## La(111) on MgWO4(010) (wolframite structure)
ML-r2SCAN+rVV10 with HSE06 band edges results
n-type Schottky barrier: 0.5 eV

## film of Rh(001) on Na2O(111)
ML-r2SCAN+rVV10 with HSE06 band edges results
n-type Schottky barrier: 2.5 eV

## film of Cu(111) on CeO2(110)
ML-r2SCAN+rVV10 with HSE06 band edges results
n-type Schottky barrier: 0.9 eV

## film of Rh(001) on LiAlO2(100)
ML-r2SCAN+rVV10 with HSE06 band edges results
n-type Schottky barrier: 2.7 eV

## film of Na(110) on Ta3N5(110)
ML-r2SCAN+rVV10 with HSE06 band edges results
n-type Schottky barrier: 0.0 eV

## film of Re(0001) on LaAlO3(11−20)
ML-r2SCAN+rVV10 with HSE06 band edges results
n-type Schottky barrier: 1.6 eV

## film of Al(001) on MgTiO3(0001)
ML-r2SCAN+rVV10 with HSE06 band edges results
n-type Schottky barrier: 1.1 eV

## film of Ca(001) on ZrO2-ended BaZrO3(001)
ML-r2SCAN+rVV10 with HSE06 band edges results
n-type Schottky barrier: 0.0 eV